Surrogate-model predictions for known or invented materials

compound; space group; theory; remark; estimated electronic band gap [eV]
calcium pentafluoroaluminate; P-1; ML-r2SCAN; -; 7.71
Ca2PrZr7Zn12Sn2; Pmm2; ML-r2SCAN; 4f levels left out; 0.00